Machine-learning estimates, not calculations

β-Ga2O3, C(O)-Te(O) by ML-estimated HSE06 -> pair binding energy (Fermi level at the conduction band minimum, isolated defects minus complex) 0.41 eV
ferroelectric orthorhombic HfO2, W(Hf)-W(Hf) by ML-estimated HSE06 -> pair binding energy (W(Hf)^{+} + W(Hf)^{+} -> (W(Hf)–W(Hf))^{2+}, isolated defects minus complex) 0.26 eV
wurtzite GaN, Na(Ga)-Si(Ga) by ML-estimated HSE06 -> pair binding energy (Na(Ga)^{2-} + Si(Ga)^{+} -> (Na(Ga)–Si(Ga))^{-}, isolated defects minus complex) 1.12 eV
α-quartz SiO2 (P3221), Re on Si's site next to interstitial H by estimated HSE06 -> pair binding energy (Re(Si)^{0} + H(i)^{0} -> (Re(Si)–H(i))^{0}, isolated defects minus complex) 2.49 eV
θ-Al2O3 (C2/m), Hf(Al)-Na(i) by surrogate HSE06 -> pair binding energy (neutral pair from neutral constituents, isolated defects minus complex) 1.86 eV
2H-MoS2, F(S)-Ga(S) by estimated HSE06 -> pair binding energy (F(S)^{0} + Ga(S)^{0} -> (F(S)–Ga(S))^{0}, isolated defects minus complex) 0.72 eV
monoclinic ZrO2 (P21/c), vacancy of Zr next to a vacancy of Zr by ML-estimated HSE06 -> pair binding energy (V(Zr)^{0} + V(Zr)^{0} -> (V(Zr)–V(Zr))^{0}, isolated defects minus complex) 1.06 eV
4H-CSi, In(Si)-N(Si) by surrogate HSE06 -> pair binding energy (In(Si)^{-} + N(Si)^{+} -> (In(Si)–N(Si))^{0}, isolated defects minus complex) 0.96 eV
alpha-OSn, Cl(O)-Hf(Sn) by surrogate HSE06 -> pair binding energy (Cl(O)^{+} + Hf(Sn)^{0} -> (Cl(O)–Hf(Sn))^{+}, isolated defects minus complex) 0 eV
monoclinic ordered Hf0.5Zr0.5O2 (Pc), Zr(Hf)-H(i), ordered arrangement of the alloy atoms by ML-predicted HSE06 -> pair binding energy (Zr(Hf)^{0} + H(i)^{-} -> (Zr(Hf)–H(i))^{-}, isolated defects minus complex) 0.23 eV
sinoite (N2OSi2), C(N)-Cl(O) by ML-HSE06 -> pair binding energy (neutral pair from neutral constituents, isolated defects minus complex) 3.42 eV
monoclinic indium gallium zinc oxide (InGaZnO4) (P2/m), Ag(Ga)-Be(Zn), ordered arrangement of the alloy atoms by ML-estimated HSE06 -> pair binding energy (Fermi level at the conduction band minimum, isolated defects minus complex) 0.23 eV
hafnon (HfO4Si), W(Hf)-N(i) by ML-HSE06 -> pair binding energy (W(Hf)^{3-} + N(i)^{2-} -> (W(Hf)–N(i))^{5-}, isolated defects minus complex) -0.84 eV
diamond-cubic Ge (Fd-3m), Bi on Ge's site next to Te on Ge's site by ML-estimated HSE06 -> pair binding energy (neutral pair from neutral constituents, isolated defects minus complex) 0.33 eV
zinc-blende GaSb (F-43m), Br on Sb's site next to interstitial N by ML-estimated HSE06 -> pair binding energy (neutral pair from neutral constituents, isolated defects minus complex) 1.33 eV
cubic O3Sc2, F(O)-Nb(Sc) by estimated HSE06 -> pair binding energy (neutral pair from neutral constituents, isolated defects minus complex) 0.44 eV
beta-Si3N4 (P63/m), Be on Si's site next to Te on N's site by estimated HSE06 -> pair binding energy (neutral pair from neutral constituents, isolated defects minus complex) 7.21 eV
diamond (C), Au(C)-Mg(C) by ML-predicted HSE06 -> pair binding energy (Au(C)^{0} + Mg(C)^{+} -> (Au(C)–Mg(C))^{+}, isolated defects minus complex) 6.33 eV
cubic O3Y2, P(O)-C(i) by ML-HSE06 -> pair binding energy (P(O)^{0} + C(i)^{+} -> (P(O)–C(i))^{+}, isolated defects minus complex) 2.58 eV
cassiterite (O2Sn), Se(O)-Ta(Sn) by ML-estimated HSE06 -> pair binding energy (Fermi level at the conduction band minimum, isolated defects minus complex) -0.02 eV
diamond cubic Si (Fd-3m), C(i)-Ni(i) by surrogate HSE06 -> pair binding energy (Fermi level at the conduction band minimum, isolated defects minus complex) 0.92 eV
wurtzite AlN, Be(Al)-Ni(Al) by ML-HSE06 -> pair binding energy (Be(Al)^{-} + Ni(Al)^{0} -> (Be(Al)–Ni(Al))^{-}, isolated defects minus complex) 0.2 eV
zinc-blende GaAs (F-43m), Se on As's site next to interstitial Li by ML-predicted HSE06 -> pair binding energy (Fermi level in the middle of the gap, isolated defects minus complex) -0.42 eV
wurtzite OZn (P63mc), F(O)-Li(i) by surrogate HSE06 -> pair binding energy (F(O)^{+} + Li(i)^{+} -> (F(O)–Li(i))^{2+}, isolated defects minus complex) -0.54 eV